Crystal  Space group  Case  Theory  Remark  (0/-) defect level above the top of the valence band [eV]
Cu<sub>16</sub>Ga<sub>15</sub>WSe<sub>24</sub>S<sub>8</sub>  #1  vacant S site (VS)  ML-r2SCAN with HSE06 band edges  further charges may be stable  0.89